# ML estimates for real and hypothetical materials (not simulated directly)

When CuNa2H3 [Immm] is calculated with ML-r2SCAN, the predicted band gap is 1.65 eV.

When Sc4Ca2As3O2 [I4/mmm] is calculated with ML-PBEsol, the predicted band gap is 0.00 eV.